- tetragonal Hf₂TaSnC₄ (I4mm): ML-r²SCAN reflectivity for light of wavelength 550 nm 41 %
- tetragonal Nb₂GeSi₂As (P4mm): ML-r²SCAN reflectivity for light of wavelength 550 nm 48 %